Calculated results with some random noise added

Task: estimate the approximate HSE06 hybrid DFT result for Hf-site Si next to O-site S in m-hafnium dioxide (remark: S_O–Si_Hf(+4) has rearranged away from the named sites; a level of S_O–Si_Hf may be missing).
Answer: (0/4+) thermodynamic transition level above the valence band edge 2.18 eV